Estimates from a network trained on simulations for possibly hypothetical materials:

ErSi on O-terminated diamond(001)
functional: ML-DFT (r2SCAN)
interfacial energy γ: -4.35 J m⁻²

Rh2Sn/4H-SiC(000-1) Schottky junction
functional: ML-DFT (r2SCAN)
interfacial energy γ: 0.71 J m⁻²